- a-Ti22.3Te11O66.7: ML-r2SCAN with HSE06's shift (remark: a learned potential made the glass; this method failed a lab check) predicted Tauc gap 3.7 eV
- amorphous Ca52Si48 oxynitride with 60% N: ML-r2SCAN with HSE06's shift (remark: a learned potential made the glass; this method failed a lab check) predicted Tauc gap 4.2 eV
- amorphous Co71Ge29 oxide: ML-r2SCAN with HSE06's shift (remark: a learned potential made the glass; this method failed a lab check) predicted Tauc gap 3.9 eV
- amorphous Al91Si9 oxynitride with 76% N: ML-r2SCAN with HSE06's shift (remark: a learned potential made the glass; this method failed a lab check) predicted Tauc gap 4.1 eV
- a-Si17.8P11.7Ca2.9O67.6: ML-r2SCAN with HSE06's shift (remark: a learned potential made the glass; this method failed a lab check) predicted Tauc gap 7.5 eV
- a-Hf21.8Lu7.3Zr5.5O65.5: ML-r2SCAN with HSE06's shift (remark: a learned potential made the glass; this method failed a lab check) predicted Tauc gap 5.4 eV
- a-Ti22.4Al13.1O64.5: ML-r2SCAN with HSE06's shift (remark: a learned potential made the glass; this method failed a lab check) predicted Tauc gap 4.1 eV
- amorphous As4Se71Te25: ML-r2SCAN with HSE06's shift (remark: a learned potential made the glass; this method failed a lab check) predicted Tauc gap 1.0 eV